Values estimated by a neural network for possibly hypothetical materials:

When MgSb2 (P41212) is calculated with ML-r2SCAN+rVV10, the modulus of elasticity is 36.5 GPa.
When CaSc4Au5 (P4/mmm) is calculated with ML-r2SCAN meta-GGA, the ρλ along the most favorable axis is 10.4 ×10⁻¹⁶ Ω m².
When orthorhombic TlCoUTe₃ (Cmcm, #63) is calculated with ML-r2SCAN meta-GGA, the ΔHf (incl. SOC) is -0.55 eV per atom.
When orthorhombic ScZr₆Zn₆ (Immm, #71) is calculated with ML-r2SCAN meta-GGA, the E_ZPE is 26.8 meV/atom.
When Na6TiPd3S9 (P-42c) is calculated with ML-r2SCAN + SOC, the conduction-band spin-splitting constant α is 0.0701 eV Å.
We ran ML-r2SCAN+rVV10 shifted to the HSE06 gap on rhombohedral Cs₃As₄P₃ (R3, #146) and found that its absorption threshold for vertical transitions at α = 1 μm⁻¹ is 2.28 eV.
When melilite-type Eu₂MnSi₂O₇ (at 300 K) is calculated with ML-r2SCAN+U, the lattice thermal diffusivity is 0.58 mm²/s.
We ran ML-r2SCAN + SOC on orthorhombic Y₄N₂S₃ (Pnnm, #58) and found that its CB spin splitting is 0.0 meV.
We ran ML-r2SCAN meta-GGA on orthorhombic LaInSi (Cmcm, #63) and found that its ε2 at 633 nm is 21.2.
When FrK4Sn3Br11 (P21) is calculated with ML-HSE06 hybrid DFT, the estimated SOC-corrected minimum direct gap is 2.50 eV.
When monoclinic CrPSe₂S₂ (C2/m, #12) (at 300 K) is calculated with ML-r2SCAN+rVV10, the four-phonon percentage of the total scattering rate of heat-carrying phonons is 5.51.
We ran ML-r2SCAN meta-GGA on tetragonal Ta₈Mn₄In₂NiAg₆ (I4/m, #87) and found that its Fermi velocity vF (rms) is 2.96 ×10⁵ m/s.
When orthorhombic OCo₂Si₄ (Immm, #71) is calculated with ML-r2SCAN meta-GGA, the lowest energy among non-FM spin configurations, referenced to FM is -1 meV per magnetic atom.
We ran ML-r2SCAN meta-GGA on monoclinic LaMgGa₃ (Cm, #8) and found that its imaginary part of the interband dielectric function at 5 eV is 6.95.
When Fm3̄m ScP(100) with an I4̄2d ZnGeP₂(100) overlayer is calculated with ML-r2SCAN+rVV10, the minimum interfacial distance is 2.31 Å.
When tetragonal NbNiGe₂ (P4/nmm, #129) is calculated with ML-r2SCAN meta-GGA, the magnitude of the spin polarisation P at the Fermi energy is 2.1 %.